Machine-learning estimates, not calculations

Task: estimate the surrogate HSE result for In_Ga-Y_Ga in wurtzite GaN (P6₃mc).
Answer: pair binding energy for Fermi energy at mid-gap (energy released on pairing) -0.05 eV

Task: estimate the ML-HSE result for Pd on Si's site next to interstitial Be in diamond cubic Si (Fd-3m).
Answer: pair binding energy for neutral defects (energy released on pairing) 1.17 eV

Task: estimate the surrogate HSE result for Sr_Al-Va_Al in sapphire (Al₂O₃).
Answer: pair binding energy for (Sr_Al-Va_Al)• formed from Sr_Al× + Va_Al• (energy released on pairing) 2.41 eV

Q: What does surrogate HSE give for Mg_Ga-Cuᵢ in β-Ga₂O₃?
A: The pair binding energy for (Mg_Ga-Cuᵢ)• formed from Mg_Ga′ + Cuᵢ•• (energy released on pairing) is 1.12 eV.

Task: estimate the ML-estimated HSE result for Fe on Zr's site next to interstitial Na in monoclinic ZrO2 (P21/c).
Answer: pair binding energy for (Fe_Zr-Naᵢ)× formed from Fe_Zr′ + Naᵢ• (energy released on pairing) 0.64 eV

Task: estimate the surrogate HSE result for B_Hf-Sr_Hf in m-HfO₂.
Answer: pair binding energy for (B_Hf-Sr_Hf)× formed from B_Hf× + Sr_Hf× (energy released on pairing) 2 eV

Task: estimate the surrogate HSE result for Be_Ge-Hf_Ge in hexagonal GeO₂.
Answer: pair binding energy for (Be_Ge-Hf_Ge)′ formed from Be_Ge′ + Hf_Ge× (energy released on pairing) 0.56 eV